La3NiAl3Ge2 (P-62m) | ML-r2SCAN meta-GGA | max. plasma freq. 2.8 eV